ML-r²SCAN+rVV10 with HSE06 band edges gives an AlInP₂(100) [zincblende (110)]/MgSe(110) (F4̄3m) stack a hole barrier from AlInP₂ into MgSe of 1.3 eV. ML-r²SCAN+rVV10 with HSE06 band edges gives a Ge₂ON₂(110)/ferroelectric orthorhombic ZrO₂(110) stack, lattice match 3 a hole barrier from Ge₂ON₂ into ZrO₂ of 0.6 eV. ML-r²SCAN+rVV10 with HSE06 band edges gives a MgSiN₂(010)/SnO₂(101) stack a hole barrier from MgSiN₂ into SnO₂ of 0.8 eV. ML-r²SCAN+rVV10 with HSE06 band edges gives P43212 Cu2S(101) on I-42d CuGaSe2(101) a hole barrier from Cu₂S into CuGaSe₂ of -0.1 eV. ML-r²SCAN+rVV10 with HSE06 band edges predicts that a trigonal GeO₂(101̄1)/GaSe(0001) (P6₃/mmc) stack has a hole barrier from GeO₂ into GaSe of -3.5 eV. ML-r²SCAN+rVV10 with HSE06 band edges gives a PbSe(100)/RbF(100) stack a hole barrier from PbSe into RbF of 4.3 eV. ML-r²SCAN+rVV10 with HSE06 band edges predicts that Fm-3m PbS(100) on R-3m Ca2PI(10-14) has a hole barrier from PbS into Ca₂PI of 0.4 eV. ML-r²SCAN+rVV10 with HSE06 band edges predicts that a NaBr(100)/Fe₂O₃(101̄1) stack has a hole barrier from NaBr into Fe₂O₃ of -0.2 eV. ML-r²SCAN+rVV10 with HSE06 band edges predicts that P63/mmc InSe(0001) on Fm-3m CeO2(110) has a hole barrier from InSe into CeO₂ of 0.4 eV. ML-r²SCAN+rVV10 with HSE06 band edges predicts that P-3m1 MgAl2C2(0001) on P-3m1 CaMg2Sb2(0001) has a hole barrier from MgAl₂C₂ into CaMg₂Sb₂ of -0.4 eV. ML-r²SCAN+rVV10 with HSE06 band edges gives a Sr₃P₄(010)/ZrOS(110) stack a hole barrier from Sr₃P₄ into ZrOS of 2.1 eV. ML-r²SCAN+rVV10 with HSE06 band edges gives a CaIn₂P₂(101̄0)/ZnIn₂Se₄(100) stack a hole barrier from CaIn₂P₂ into ZnIn₂Se₄ of 1.9 eV. ML-r²SCAN+rVV10 with HSE06 band edges predicts that a KAuO₂(001)/GaAs(110) stack has a hole barrier from KAuO₂ into GaAs of 0.4 eV. ML-r²SCAN+rVV10 with HSE06 band edges predicts that an As₂Te₃(001)/Zn₃Mo₂O₉(001) stack has a hole barrier from As₂Te₃ into Zn₃Mo₂O₉ of 2.3 eV. ML-r²SCAN+rVV10 with HSE06 band edges gives a SrTiO₃(100)/Ba₂ZrO₄(001) stack a hole barrier from SrTiO₃ into Ba₂ZrO₄ of 0.3 eV. ML-r²SCAN+rVV10 with HSE06 band edges predicts that F-43m CdSe(100) on I-42d AgGaS2(101) has a hole barrier from CdSe into AgGaS₂ of 0.2 eV. ML-r²SCAN+rVV10 with HSE06 band edges gives a ZnSe(110)/AgI(111)B stack a hole barrier from ZnSe into AgI of -0.2 eV. ML-r²SCAN+rVV10 with HSE06 band edges gives a NbBO₄(110)/SiO₂(001) (P4₁2₁2) stack a hole barrier from NbBO₄ into SiO₂ of -0.1 eV. ML-r²SCAN+rVV10 with HSE06 band edges gives a CaMoO₄(001)/tetragonal HfO₂(001) stack a hole barrier from CaMoO₄ into HfO₂ of -0.3 eV. ML-r²SCAN+rVV10 with HSE06 band edges predicts that a Mg₃NF₃(100)/ScNbO₄(010) stack has a hole barrier from Mg₃NF₃ into ScNbO₄ of 1.5 eV. ML-r²SCAN+rVV10 with HSE06 band edges predicts that a Bi₂GeTe₄(0001)/GdTaO₄(001) stack (remark: 4f levels left out) has a hole barrier from Bi₂GeTe₄ into GdTaO₄ of 3.2 eV. ML-r²SCAN+rVV10 with HSE06 band edges predicts that a LaOF(001)/InP(110) stack, lattice match 2 has a hole barrier from LaOF into InP of -2.4 eV. ML-r²SCAN+rVV10 with HSE06 band edges gives Pnma PrScO3(001) on Pm-3m SrTiO3(110) (remark: 4f levels left out) a hole barrier from PrScO₃ into SrTiO₃ of 0.0 eV. ML-r²SCAN+rVV10 with HSE06 band edges gives a SrIn₂P₂(0001)/hexagonal BN(0001) stack a hole barrier from SrIn₂P₂ into BN of 2.6 eV. ML-r²SCAN+rVV10 with HSE06 band edges predicts that a GaSb(110)/cubic GaN(100) stack has a hole barrier from GaSb into GaN of 2.1 eV. ML-r²SCAN+rVV10 with HSE06 band edges gives a Bi₂OS₂(001)/cubic CdS(110) stack a hole barrier from Bi₂OS₂ into CdS of 0.6 eV. ML-r²SCAN+rVV10 with HSE06 band edges gives a ScAlN₂(010) [wurtzite (10-10)]/Sr₂Sn(100) stack a hole barrier from ScAlN₂ into Sr₂Sn of -2.3 eV. ML-r²SCAN+rVV10 with HSE06 band edges gives an AgCd₂GaS₄(100)/rhombohedral Al₂O₃(0001) stack a hole barrier from AgCd₂GaS₄ into Al₂O₃ of 1.6 eV. ML-r²SCAN+rVV10 with HSE06 band edges gives a WS₂(0001)/ScAlN₂(010) [wurtzite (10-10)] stack a hole barrier from WS₂ into ScAlN₂ of -0.3 eV. ML-r²SCAN+rVV10 with HSE06 band edges gives a XeIF₇(001)/ilmenite-type CaSnO₃(0001) stack a hole barrier from XeIF₇ into CaSnO₃ of -3.1 eV. ML-r²SCAN+rVV10 with HSE06 band edges predicts that a PrNbO₄(221̄)/trigonal La₂O₃(011̄1) stack (remark: 4f levels left out) has a hole barrier from PrNbO₄ into La₂O₃ of -0.6 eV. ML-r²SCAN+rVV10 with HSE06 band edges predicts that a Ba₄Sb₂O(001)/MgGeP₂(100) stack has a hole barrier from Ba₄Sb₂O into MgGeP₂ of 0.8 eV.